Calculated results with some random noise added

approximate HSE06 run on monoclinic HfO2, In–vacancy defect pair (InHf–VO) finished: transition level above valence band (-1/-2) = 5.78 eV
approximate HSE06 run on 4H-SiC [P63mc], vacancy of Si next to interstitial O (remark: v_Si–O_i can rearrange into a lower defect; v_Si can rearrange into a lower defect) finished: binding energy (positive if they attract) (Fermi level at the valence band's top) = 3.81 eV
approximate HSE06 run on monoclinic ZrO2, Cl–Sr defect pair (ClO–SrZr) (remark: Cl_O–Sr_Zr(+1) has rearranged away from the named sites; the host may rearrange around Cl_O–Sr_Zr(+1)) finished: transition level above valence band (+1/-1) = 1.15 eV
approximate HSE06 run on alpha-quartz SiO2 [P3221], interstitial H next to interstitial H (remark: the host may rearrange around H_i–H_i(-2)) finished: transition level below conduction band (0/-2) = 0.6 eV
approximate HSE06 run on GeO2 [P42/mnm, no. 136], diffusion of Ge-site Ga via Ge vacancies, rutile, net charge -5 (remark: The guest and the vacancy have formal charges of one sign, so they may repel, and be kept together only by the definition) finished: migration barrier (along [1 -1 0]) = 2.67 eV
approximate HSE06 run on wurtzite GaN [P63mc], Ca on Ga's site next to Mg on Ga's site (remark: the host may rearrange around Ca_Ga–Mg_Ga(+1)) finished: transition level above valence band (+1/0) = 0.68 eV
approximate HSE06 run on monoclinic Ga2O3, C–Cl defect pair (CO–ClO) (remark: C_O–Cl_O(+5) may not be converged; the host may rearrange around C_O–Cl_O(+5)) finished: transition level below conduction band (+5/+1) = 2.25 eV
approximate r²SCAN run on Al2O3 [R-3c, no. 167], interstitial Ni diffusion, corundum, net charge 0 finished: migration barrier (in all three dimensions) = 1.57 eV